Surrogate-model predictions

Q: What does estimated r2SCAN+rVV10 give for Pm-3m MgPd(111) on Pnma HfSi(001)?
A: The ideal work of separation is 2.99 J/m2.

Task: estimate the estimated r2SCAN+rVV10 result for I41/amd Zr9S2(001) on I4/m Nb4N5(001).
Answer: ideal work of separation 3.52 J/m2

Task: estimate the estimated r2SCAN+rVV10 result for cubic SrTl (110) on top of rhombohedral SrZrN2 (10-14) (remark: this method failed a lab check: work of separation).
Answer: ideal work of separation 0.86 J/m2

Task: estimate the estimated r2SCAN+rVV10 result for Pa-3 CoS2(100) on Fm-3m Pt(100).
Answer: ideal work of separation 2.46 J/m2

Q: What does estimated r2SCAN+rVV10 give for Pnma Ir2Si(010) on I4/mcm AgAuF4(110) (remark: this method failed a lab check: work of separation)?
A: The ideal work of separation is 1.6 J/m2.

Q: What does estimated r2SCAN+rVV10 give for hexagonal TiSe (10-10) on top of tetragonal Hf5Te4 (110)?
A: The ideal work of separation is 0.63 J/m2.

Q: What does estimated r2SCAN+rVV10 give for fcc Ag (110) on top of cubic Ag3PO4 (100) (remark: this method failed a lab check: work of separation)?
A: The ideal work of separation is 1.5 J/m2.

Q: What does estimated r2SCAN+rVV10 give for P63/mmc La(0001) on P63mc AlN(0001)B (remark: this method failed a lab check: work of separation)?
A: The ideal work of separation is 2.53 J/m2.

Task: estimate the estimated r2SCAN+rVV10 result for monoclinic Hf2Te (001) on top of orthorhombic K2PtS2 (011) (remark: this method failed a lab check: work of separation).
Answer: ideal work of separation 0.53 J/m2

Q: What does estimated r2SCAN+rVV10 give for cubic Ir (111) on top of rhombohedral BaGeF6 (11-20) (remark: this method failed a lab check: work of separation)?
A: The ideal work of separation is 0.46 J/m2.

Q: What does estimated r2SCAN+rVV10 give for fcc Ni (110) on top of trigonal TiTe2 (0001)?
A: The ideal work of separation is 1.73 J/m2.

Task: estimate the estimated r2SCAN+rVV10 result for cubic TiRu (110) on top of orthorhombic Ta5B6 (010).
Answer: ideal work of separation 5.8 J/m2